{"formula": "orthorhombic N₄O₉Tb₁₀(013) surface", "sg": "Amm2", "xc": "ML-DFT-r2SCAN", "γ_surf [J/m^2]": 1.1}